Estimates, from a fitted model

Columns: ML-estimated isotropic shear modulus [GPa]; ML-estimated incompressibility [gigapascals]; ML-estimated thermal conductivity [W/(m K)]
KCoF4 = 24.7 44.6 2.72
GeO = 32.5 39.6 6.4
DyLa10Sn8 = 27.7 54 0.93
NdAgCdP2 = 37.2 71 1.92
Ta6AlSiC4 = 132 244 14.3
Ti3Si0.2Sn0.8C2 = 120 174 33.6
TbIn2SbP2 = 29.1 62 1.95
BaAgF3 = 17.7 57 1.19
MgPtF6 = 29.2 31.5 3.49
SrBr3O9Cl = 12.5 26.2 1.07
TbRu2C0.75N0.25P = 99 187 12.0
Mg2Si3Ge4 = 42.3 68 9.3
Na9Y3CdCl20 = 10.0 20.8 0.89
LaKP4O12 (No. 14) = 28.5 57 2.34